Learned estimates of DFT results for materials that may not exist.

Calculations on β-(InxGa1−x)2O3 (x = 0.125)/β-(AlxGa1−x)2O3 (x = 0.375), coherently strained to (−201)-oriented β-Al0.75Ga1.25O3 with an ML model of a dielectric-dependent hybrid with spin–orbit coupling (remark: this method failed a lab check) yield a CBO (second layer − the first layer) of 0.70 eV. With an ML model of a dielectric-dependent hybrid with spin–orbit coupling, we obtain for β-Ga2O3/β-Al1.25Ga0.75O3 on β-Al1.5In0.25Ga0.25O3(−201) (remark: this method failed a lab check) a CBO (second layer − the first layer) of 1.08 eV. Calculations on LaAl0.75Sc0.25O3/YInO3 on AgTaO3(001) with an ML model of a dielectric-dependent hybrid with spin–orbit coupling (remark: this method failed a lab check) yield a CBO (second layer − the first layer) of -1.00 eV. With an ML model of a dielectric-dependent hybrid with spin–orbit coupling, we obtain for CaxPb1−xSnO3 (x = 0.5)/LaAlxSc1−xO3 (x = 0.25), coherently strained to (001)-oriented PbTiO3 (remark: this method failed a lab check) a CBO (second layer − the first layer) of 2.05 eV. With an ML model of a dielectric-dependent hybrid with spin–orbit coupling, we obtain for Ca0.5Pb0.5Zr0.5Hf0.5O3/SrSnO3, coherently strained to (001)-oriented KTaO3 (remark: this method failed a lab check) a CBO (second layer − the first layer) of -1.73 eV. Calculations on NaTaO3/CaHfO3, coherently strained to (001)-oriented SrTiO3 with an ML model of a dielectric-dependent hybrid with spin–orbit coupling (remark: this method failed a lab check) yield a CBO (second layer − the first layer) of 2.32 eV. Calculations on NaTaxSb1−xO3 (x = 0.75)/PbTiO3, coherently strained to (001)-oriented LaGaO3 with an ML model of a dielectric-dependent hybrid with spin–orbit coupling (remark: this method failed a lab check) yield a CBO (second layer − the first layer) of -0.76 eV. Calculations on β-Al0.25In0.5Ga1.25O3/β-AlInxGa1−xO3 (x = 0.5), coherently strained to (001)-oriented β-Al0.5Ga1.5O3 with an ML model of a dielectric-dependent hybrid with spin–orbit coupling (remark: this method failed a lab check) yield a CBO (second layer − the first layer) of 0.32 eV. With an ML model of a dielectric-dependent hybrid with spin–orbit coupling, we obtain for Ba0.5Ca0.5Zr0.75Sn0.25O3/LaScO3, coherently strained to (001)-oriented SrZrO3 (remark: this method failed a lab check) a CBO (second layer − the first layer) of 0.74 eV. Calculations on BaxPb1−xTiO3 (x = 0.5)/BiAlO3, coherently strained to (001)-oriented NaTa0.75Nb0.25O3 with an ML model of a dielectric-dependent hybrid with spin–orbit coupling (remark: this method failed a lab check) yield a CBO (second layer − the first layer) of -0.05 eV. Calculations on PbHfO3/LaScxY1−xO3 (x = 0.25), coherently strained to (001)-oriented K0.5Ag0.5TaO3 with an ML model of a dielectric-dependent hybrid with spin–orbit coupling (remark: this method failed a lab check) yield a CBO (second layer − the first layer) of 3.02 eV. Calculations on PbHfO3/CaZrxTi1−xO3 (x = 0.75), coherently strained to (001)-oriented PrScO3 with an ML model of a dielectric-dependent hybrid with spin–orbit coupling (remark: this method failed a lab check) yield a CBO (second layer − the first layer) of 0.40 eV.